Machine-learning estimates, not calculations

Hf0.5Zr0.5O2 in hafnia's polar orthorhombic form, with Hf and Zr in alternate (001) planes, O_i defect adjacent to one Be atom in place of a host Zr atom by surrogate HSE06 (remark: shallow levels aren't counted) => -2/-4 level below the conduction band minimum 2.87 eV
alpha-quartz SiO2 in P3221, nearest-neighbor pair of a K interstitial and As in place of one Si atom by ML-HSE06 (remark: shallow levels aren't counted) => +2/+1 transition level relative to the CBM (downward) 4.88 eV
anatase TiO2, Lu on Ti's site next to Mo on Ti's site by ML-estimated HSE06 (remark: shallow levels aren't counted) => transition level below conduction band (0/-1) 0.21 eV
4H-silicon carbide, defect pair of chlorine at the carbon position and vanadium at the carbon position by ML-HSE06 (remark: shallow levels aren't counted) => transition level below conduction band (+2/+1) 0.92 eV
β-Ga2O3, La_Ga substitution beside Be at a Ga site by ML-HSE06 (remark: shallow levels aren't counted) => energy of the 0/-1 transition below the conduction band bottom 2.77 eV
HfO2 in Pca21, nearest-neighbor pair of Zr on the Hf site and Na substituting for Hf by ML-predicted HSE06 (remark: shallow levels aren't counted) => +1/0 thermodynamic level below the CBM 5.4 eV
wurtzite AlN, Cl_N-Ta_Al complex by ML-estimated HSE06 (remark: shallow levels aren't counted) => E_C − ε(+4/+3) 3 eV
alpha-Al2O3 in R-3c, complex of Re in place of one Al atom and a F interstitial by surrogate HSE06 (remark: shallow levels aren't counted) => transition level below conduction band (-1/-2) 1.14 eV
InGaZnO4 in P2/m, complex of La at an In site and La on the In site, an ordered alloy by surrogate HSE06 (remark: shallow levels aren't counted) => distance of the +1/0 level below the conduction band 2.74 eV
silicon, Na at a site normally held by Si immediately neighbouring the Li_Si substitutional defect by ML-estimated HSE06 (remark: shallow levels aren't counted) => depth of the 0/-1 level below the CBM 0.43 eV
bixbyite In2O3, one S atom in place of a host O atom next to Hf at a site normally held by In by surrogate HSE06 (remark: shallow levels aren't counted) => charge transition level (+3/+1) below the conduction band minimum 1.35 eV
tungstenite (WS2) in P63/mmc, Ba replacing a W atom next to a N atom at an interstitial site by ML-HSE06 (remark: shallow levels aren't counted) => energy of the +1/0 transition below the conduction band bottom 1.33 eV
BN in F-43m, extra K atom between lattice sites directly beside S substituting for N by surrogate HSE06 (remark: shallow levels aren't counted) => +2/0 level below the conduction band minimum 0.42 eV
bixbyite Y2O3, complex of Al replacing an Y atom and substitutional Na on the Y sublattice by ML-estimated HSE06 (remark: shallow levels aren't counted) => charge transition level (+1/0) below the conduction band minimum 4.85 eV